# Learned estimates of DFT results for real and hypothetical materials

CaZn2S3 (Cmc2_1) | ML-DFT-r2SCAN | highest longitudinal piezoelectric charge constant d: 9.5 pC/N
Y3WO6(BiO3) (P63) | ML-DFT-r2SCAN | highest longitudinal piezoelectric charge constant d: 7.2 pC/N
CaGa2Te4 (I-4) | ML-r²SCAN+rVV10 and r²SCAN | highest longitudinal piezoelectric charge constant d: 25.2 pC/N
La2SeTeF2 (P4mm) | ML-DFT-r2SCAN | highest longitudinal piezoelectric charge constant d: 6.4 pC/N
SrGa2Se4 (I-4) | ML-r²SCAN and PBEsol+U | highest longitudinal piezoelectric charge constant d: 9.4 pC/N
KLaSnS4 (P2_1) | ML-r²SCAN+rVV10 and r²SCAN | highest longitudinal piezoelectric charge constant d: 12.6 pC/N
Y3WO6(LaO3) (P6_3) | ML-DFT-r2SCAN | highest longitudinal piezoelectric charge constant d: 4.7 pC/N
BiCrWO6 (Pna2_1) | ML-r²SCAN+U and HSE06 | highest longitudinal piezoelectric charge constant d: 7.8 pC/N
ordered In0.25Ga0.75N (P-43m) | ML-DFT-r2SCAN | highest longitudinal piezoelectric charge constant d: 2.1 pC/N
BaSr3Ga8Si4As16 (Cc) | ML-DFT-r2SCAN | highest longitudinal piezoelectric charge constant d: 5.7 pC/N
La6Ge4Te12O (P312) | ML-r²SCAN+rVV10 and r²SCAN | highest longitudinal piezoelectric charge constant d: 8.2 pC/N
spinel AgIn5S8 | ML-DFT-r2SCAN | highest longitudinal piezoelectric charge constant d: 2.1 pC/N
Cu2CoPbS4 (I-42m) | ML-r²SCAN and PBEsol+U | highest longitudinal piezoelectric charge constant d: 2.7 pC/N
SrCa2Y4O10 (Pm) | ML-DFT-r2SCAN | highest longitudinal piezoelectric charge constant d: 2.4 pC/N
Mg2InSbO6 (R3) | ML-DFT-r2SCAN | highest longitudinal piezoelectric charge constant d: 2.4 pC/N
CuAl2Cr3Se8 (R3m) | ML-r²SCAN and PBEsol+U | highest longitudinal piezoelectric charge constant d: 1.2 pC/N